Estimates, from a fitted model

For each compound: ML-estimated band gap [eV]; ML-estimated melting temperature T_m [K]; ML-estimated bulk modulus B [gigapascals]; ML-estimated Debye temperature [K]; ML-estimated formation energy [eV/atom]
Cs<sub>2</sub>NaBi(IBr<sub>2</sub>)<sub>2</sub>: 2.32, 849, 14.4, 125, -1.4
cesium manganese tin selenide (Cs<sub>2</sub>MnSn<sub>3</sub>Se<sub>8</sub>): 1.71, 949, 18.5, 147, -0.76
ClSb: 1.53, 497, 17.2, 148, -0.55
NaCdGeI<sub>5</sub>: 2.42, 613, 15.9, 128, -0.71
RbSiBi<sub>0.8</sub>B<sub>0.2</sub>O<sub>4</sub>: 3.88, 1265, 57, 329, -2.4
dysprosium mercury bismuth sulfide (Dy<sub>3</sub>Hg<sub>6</sub>BiS<sub>12</sub>): 1.92, 1216, 53, 180, -1.0
CdAl1.4Ce0.6S4: 2.68, 1487, 49.6, 278, -1.4
indium molybdenum oxide (In<sub>2</sub>Mo<sub>3</sub>O<sub>12</sub>): 3.91, 1192, 26.5, 274, -1.9
rubidium tin sulfide (Rb<sub>2</sub>SnS<sub>3</sub>) (C2/m): 2.90, 957, 17.6, 163, -1.1
strontium manganese cobalt sulfide (Sr<sub>4</sub>Mn<sub>2</sub>CoS<sub>9</sub>): 1.39, 1393, 54, 279, -1.6
lutetium vanadium iron oxide (Lu<sub>0.55</sub>VFe<sub>0.45</sub>O<sub>4</sub>): 2.01, 1565, 111, 406, -2.6
Cmce (NH<sub>4</sub>)<sub>2</sub>MgCl<sub>2</sub>I<sub>2</sub>: 4.60, 547, 14.3, 203, -0.77
rubidium nickel iodide (RbNiI<sub>3</sub>): 1.48, 875, 15.7, 121, -0.9
Sb<sub>0.53</sub>P<sub>0.47</sub>: 0.85, 915, 42.4, 250, -0.03
Sr8.007Ge2.043Bi7.199Sb0.75Se24: 0.74, 1201, 40.2, 192, -1.0
Sn2Cr2Te4S: 0.20, 1076, 42.2, 194, -0.40